Within ML-r2SCAN meta-GGA, the (10-1) surface of Mg2NbPd8 (C2/m) is found to have an electron work function of 4.36 eV.

a Ga₀.₃₇₅In₀.₆₂₅As/Al₀.₄₃₇₅In₀.₅₆₂₅As heterostructure on InP(110) was studied in ML-HSE06 with spin–orbit coupling (remark: this method failed a lab check), where its valence band step from In₀.₅₆₂₅Al₀.₄₃₇₅As to In₀.₆₂₅Ga₀.₃₇₅As equals 0.26 eV.

Ta₃Ti₅In₄Sn₂Ge₆ (P4/mmm) was studied in ML-r2SCAN meta-GGA, where its plasma frequency equals 3.06 eV.

Within ML-r2SCAN meta-GGA, amorphous Ge23Se23Te54 (remark: a learned potential made the glass) is found to have a DC dielectric constant of 18.7.

Within ML-r2SCAN+rVV10, monolayer α-In2Se3 (octahedral In down) on VSe2 is found to have an unrelaxed W_sep of 0.25 J/m^2.

Y₄HRu₃N₂O₉ (P1) was studied in ML-r2SCAN meta-GGA, where its formation energy from the elements equals -2.24 eV/atom.

K₂₁SI₃Cl₆O₇ (I-42m) was studied in ML-r2SCAN+rVV10, where its formation energy from the elements equals -1.66 eV/atom.

amorphous Ge₁₉Si₉Te₇₂ (at.%) was studied in ML-r2SCAN+D3 (remark: a learned potential made the glass), where its predicted energy gap excluding band tails equals 0.99 eV.

Within ML-r2SCAN meta-GGA, Sr₃Al₂(SeO₃)₆ (R-3c) is found to have a m_h of 14.2 m_e.

amorphous Si₁₃Sb₆₇Te₂₀ (at.%) was studied in ML-r2SCAN with HSE06's shift (remark: a learned potential made the glass; this method failed a lab check), where its predicted Tauc gap energy E_T equals 0.27 eV.

the Mg(0001)/SrO(100) contact, fit 2 was studied in ML-r2SCAN+rVV10 with HSE06 band edges (remark: this method failed a lab check), where its n-type SBH equals 1.29 eV.

Within ML-HSE06 hybrid DFT, PtPo₇S₁₆ (C2) is found to have a predicted E_gap of 1.39 eV.

Pd(111)/monolayer ZrSe₃ was studied in ML-r2SCAN+rVV10, where its unrelaxed W_sep equals 1.84 J/m^2.

Within an ML model of a dielectric-dependent hybrid with spin–orbit coupling, a BaSnO₃/BiY₀.₅In₀.₅O₃ heterostructure on LaYO₃(001) (remark: this method failed a lab check) is found to have a conduction band step from BaSnO₃ to BiIn₀.₅Y₀.₅O₃ of 1.99 eV.

A (01-11)-oriented surface of NaMnNbO₃ (sodium manganese niobium oxide) (P3m1) was studied in ML-r2SCAN+U+rVV10, where its surface energy per unit area equals 1.30 J/m^2.

Within ML-r2SCAN with HSE06 band edges, Pd_{Cu} in CuPdSbS₃ (P2₁2₁2₁) (remark: further charges may be stable) is found to have a (+1/0) CTL above the VBM of 0.52 eV.

Sr₃LaWN₅ (strontium lanthanum tungsten nitride) (Cmcm) was studied in ML-r2SCAN meta-GGA, where its optical dielectric constant calculated with r2SCAN equals 5.73.

Within ML-HSE06 with spin–orbit coupling, MgS0.875Te0.125/In0.75Al0.25As on GaAs0.25P0.75(001) (remark: this method failed a lab check) is found to have a conduction band step from MgS₀.₈₇₅Te₀.₁₂₅ to In₀.₇₅Al₀.₂₅As of -0.66 eV.

PtSn on Si(111) was studied in ML-r2SCAN with HSE06 band edges (remark: this method failed a lab check), where its n-type SBH equals 0.72 eV.

A (1 0 1)-oriented surface of Ba₃Fe₂O₆ (barium iron oxide) (I4/mmm) (from the bulk band edges) was studied in ML-r2SCAN+U, where its valence band maximum below the vacuum level equals 4.31 eV.

Within ML-r2SCAN meta-GGA, a (10-11)-oriented surface of intermetallic MgPdSn (R-3m) is found to have an electron work function of 3.84 eV.

amorphous Ge₄₀Sb₆Te₃₂Se₂₂ (at.%) was studied in ML-r2SCAN meta-GGA (remark: a learned potential made the glass), where its DC dielectric constant equals 27.6.

Within ML-r2SCAN meta-GGA, Na3Ga2(PO4)3 (C2/c) is found to have a formation energy from the elements of -2.40 eV/atom.

Within ML-r2SCAN+rVV10 with HSE06 band edges, a ZnTe(110)/Sr₃BiN(110) heterostructure is found to have a valence band step from Sr₃BiN to ZnTe of -1.67 eV.